Estimates from a network trained on simulations for materials that may not exist (not simulated directly)

K3FrCl4 (space group I4/mmm); ML-r2SCAN+rVV10; formation energy -2.2 eV/atom